Estimates, from a fitted model

For each compound: ML-estimated rigidity modulus [GPa]; ML-estimated Debye temperature θ_D [K]
NiCr6Se5 (C2/m) 31.2 263
CuH2 (P42/mnm) 28.7 416
NiZr2C 74 408
Hg2TiBeSb2 27.4 194